Estimates, from a fitted model

For each compound: ML-estimated formation enthalpy [eV per atom]; ML-estimated melting point [K]; ML-estimated Debye temperature [kelvins]
Au0.925Sb0.075: 0.04, 1084, 150
Pr0.05La0.95TmO3: -3.86, 2494, 410
SiAs8: -0.05, 813, 260
CaTiS3: -1.80, 1396, 370
Mg0.12Fe0.88O: -1.66, 1656, 490
PtAg2SnS4: -0.35, 1035, 190
Ga6Fe: -0.14, 735, 340
MnNi12 (I4/mmm): -0.06, 1635, 450